Task: estimate the ML-RPBE result for the (10-11) surface of Ni2IrGe3 [P63/mmc].
Answer: adsorption energy of OH by RPBE -0.01 eV

Q: What does ML-RPBE give for the (100) surface of Sc3NbBN3 [Pm-3m]?
A: The adsorption energy of C by RPBE is 1.38 eV.

Q: What does ML-RPBE give for the (010) surface of In5Au3Te [Cmcm]?
A: The adsorption energy of H by RPBE is 0.37 eV.

Task: estimate the ML-r2SCAN meta-GGA result for the (0001) Mn₃Ni₂Cu surface [P3̄m1, #164].
Answer: adsorption energy of H by r2SCAN -0.44 eV

Q: What does an ML model of the study of adsorption in HSE06 (starting from r²SCAN's structures) give for the (041) surface of Mg2MnB6 [Pbam]?
A: The adsorption energy of H by HSE06 is -1.18 eV.

Q: What does an ML model of the study of adsorption in HSE06+D4 (starting from r²SCAN's structures) give for the (11-23) surface of Ca3ZnCu9Pd6W2 [R-3]?
A: The adsorption energy of COOH by HSE06+D4 is -2.13 eV.

Task: estimate the ML-RPBE result for the (321) surface of Cr3CuSi4Sn3 [Im-3m].
Answer: adsorption energy of H by RPBE -0.16 eV

Q: What does an ML model of the study of adsorption in HSE06 (starting from r²SCAN's structures) give for the (112) Y₄HfN₅ surface [I4/m, #87]?
A: The adsorption energy of H by HSE06 is -0.38 eV.